Surrogate-model predictions

estimated DFT-r2SCAN predicts that vacancy-mediated Re diffusion on the C sublattice in 4H-SiC (space group #186) (charge state -2) has a migration barrier of 3.66 eV.
estimated DFT-HSE06 gives I diffusing interstitially in GaSb (charge state -1) a migration barrier of 1.08 eV.
ML-predicted DFT-r2SCAN gives Ba diffusing interstitially in ZnSe (charge state +2) a migration barrier of 1.12 eV.
estimated DFT-HSE06 predicts that Ga migration by the interstitial mechanism in ZnS (space group F-43m) (zinc-blende, charge +1) has a migration barrier of 0.96 eV.
ML-predicted DFT-HSE06 gives vacancy-mediated Cl diffusion on the N sublattice in orthorhombic Si2N2O (space group #36) (charge state -1) a migration barrier of 4.79 eV.